Learned estimates of DFT results for materials that may not exist.

ML-r2SCAN+rVV10 run on In2O3-TeO2-TiO2 glass (33.3 mol% In2O3 and 21.3 mol% TiO2, balance TeO2) (remark: a learned potential made the glass) finished: mass density = 5.89 g/cm³
ML-r2SCAN+rVV10 run on La2O3-HfO2-Nb2O5 glass (43.8 mol% HfO2 and 6.2 mol% Nb2O5, balance La2O3) (remark: a learned potential made the glass) finished: mass density = 6.95 g/cm³
ML-r2SCAN+rVV10 run on La2O3-CaO glass (34.7 mol% CaO, balance La2O3) (remark: a learned potential made the glass) finished: mass density = 5.63 g/cm³
ML-r2SCAN+rVV10 run on SiO2-Ta2O5-HfO2-La2O3 glass (30 mol% HfO2, 16.9 mol% Ta2O5 and 8.1 mol% La2O3, balance SiO2) (remark: a learned potential made the glass) finished: mass density = 5.92 g/cm³